Surrogate-model predictions

compound & theory & remark & work of separation per unit area [J m⁻²] \\
\hline
cubic nickel(110) deposited on tetragonal tantalum dioxide (100) & ML-estimated r2SCAN+rVV10 & - & 2.04 \\
tetragonal Zr2Ni(110) deposited on hexagonal niobium nitride (10-10) & ML-estimated r2SCAN+rVV10 & - & 3.66 \\
cubic ScNi2(111) deposited on rhombohedral diyttrium carbide (0001) & ML-estimated r2SCAN+rVV10 & - & 3.24 \\
tetragonal diplatinum silicide (112) deposited on tetragonal cadmium silicon arsenide (110) & ML-estimated r2SCAN+rVV10 & this method failed a lab check: work of separation & 1.86 \\
cubic ScRh3(100) deposited on tetragonal Cu2CdGeTe4(001) & ML-estimated r2SCAN+rVV10 & this method failed a lab check: work of separation & 2.66 \\
I41/amd Sn(110) on P42/mnm MgF2(110) & ML-estimated r2SCAN+rVV10 & this method failed a lab check: work of separation & 0.38 \\
titanium disilicide (021) (Cmcm) deposited on hexagonal titanium(10-11) & ML-estimated r2SCAN+rVV10 & - & 4.18 \\
tetragonal barium peroxide (001) deposited on cubic aluminum phosphide (100) & ML-estimated r2SCAN+rVV10 & - & 1.3 \\